A fitted model's guesses for known or invented materials (not calculations):

Compound, Symmetry, Theory, Remark, Result
Ba2 H6 O6 Sr1, No. 148, ML-DFT (r2SCAN), -, r2SCAN band gap before spin-orbit correction 5.04 eV
B1 Pb1 Ti3, No. 221, ML-DFT (r2SCAN), -, CIELAB lightness 76.9
Co4 Ir1 Ta1, No. 216, ML-DFT (r2SCAN), -, elastic anisotropy (universal index) 0.177
Sr3Au2Sn3, Cmcm, ML-DFT (r2SCAN), -, lowest plasmon energy 11.5 eV
K2 Pa1 Rb1 Te4, No. 10, ML-r²SCAN+rVV10 shifted to the HSE06 gap, -, direct absorption edge (α = 10 μm⁻¹) 2.15 eV
Al4 S8 Te1 Zn3, No. 43, ML-r²SCAN+rVV10, -, band gap pressure coefficient 41 meV/GPa
Mn1 Se6 Sn1 W1, No. 163, ML-r²SCAN+U, -, Poisson's ratio 0.258
K (110)/rutile-type SnO2 (110) interface, -, ML-r²SCAN+rVV10, this method failed a lab check, work of adhesion W_ad (at most 2γ_metal) 0.319 J/m²
Cu4 Hf1 Sc1 Si2, No. 38, ML-DFT (r2SCAN), -, longitudinal wave speed c_L 5.72 km s⁻¹
H1 N1 O3 Os1 Ti1, No. 62, ML-r²SCAN+rVV10, -, predicted min. direct gap 0.73 eV
As1 Ir1 Nb2, No. 11, ML-DFT (r2SCAN), -, resistivity–mean free path product along the worst axis 25.9 ×10⁻¹⁶ Ω m²
Au6 Ba9 La3 P2, No. 166, ML-DFT (r2SCAN), -, atomisation energy per atom 3.67 eV atom⁻¹